{"compound": "CaMgPd", "space_group": "P-62m", "method": "ML-r2SCAN meta-GGA", "lowest plasmon [eV]": 8}
{"compound": "Th3Sc4In5Te8Se4", "space_group": "P4/mmm", "method": "ML-r²SCAN+rVV10", "wavelength (dip in reflectance) [nm]": 607}
{"compound": "tetragonal Ni₄DyAs₂", "space_group": "P4₂/mnm, no. 136", "method": "ML-r2SCAN meta-GGA", "sunlight absorbed by an opaque piece [%]": 44}
{"compound": "monoclinic Sn₈Ca₃P₁₄", "space_group": "C2/m, no. 12", "method": "ML-r2SCAN meta-GGA", "hole polaron mass [m_e]": 0.6}
{"compound": "orthorhombic GaMgSr", "space_group": "Immm, no. 71", "method": "ML-r2SCAN meta-GGA", "lowest plasmon [eV]": 11}
{"compound": "YZrGe2Mo2", "space_group": "Pmmm", "method": "ML-r2SCAN meta-GGA", "states at Fermi level with spin-orbit coupling [per eV per atom]": 0.49}
{"compound": "tetragonal Ir₄Ni₄Co", "space_group": "I4/mmm, no. 139", "method": "ML-r2SCAN meta-GGA", "elastic constant (C11) [GPa]": 474}
{"compound": "Ca2Mg12ZnAg", "space_group": "P-6m2", "method": "ML-r2SCAN meta-GGA", "formation energy with spin-orbit coupling [eV/atom]": -0.1}
{"compound": "orthorhombic Rh₃Pd₁₅Al₂", "space_group": "Cmmm, no. 65", "method": "ML-r2SCAN meta-GGA", "volume [Å³/atom]": 15}
{"compound": "La2ScSn", "space_group": "P21/m", "method": "ML-r2SCAN meta-GGA", "interband ε2 (3 eV)": 11}
{"compound": "rhombohedral Pt₆Pd₂Sc₈Ba₃", "space_group": "R3m, no. 160", "method": "ML-r2SCAN meta-GGA", "transverse sound speed [km/s]": 1.6}
{"compound": "monoclinic WTiCaBa₃O₉", "space_group": "P2/m, no. 10", "system": "at 300 K", "method": "ML-r2SCAN meta-GGA", "lattice thermal diffusivity [mm²/s]": 0.7}